Estimates, from a fitted model

Table. ML-estimated band gap [eV].
Sr6Er2Ti4O17 (strontium erbium titanium oxide), 3.54
RbAgCl2, 4.09
In4S12SiSr4, 3.00
CsSn0.7Ge0.3Cl3, 2.69
KTbSe2 (potassium terbium selenide), 3.02
Sr2GdTaO6 (strontium gadolinium tantalum oxide), 4.66
CsIn0.06Cr0.94S2 (cesium indium chromium sulfide), 1.52
Al0.83In0.17P, 2.41